Crystal	Space group	Functional	Remark	Minimum lattice thermal conductivity [W/(m K)]
CaNiRuB2	No. 119	ML-r2SCAN	probably metallic, and in good metals electrons carry most of the heat	1.29